TlNi–SiO₂ interface
functional: ML-DFT-r2SCAN
remark: a learned potential made the glass
work per unit area to separate the interface without relaxation: 0.05 J/m2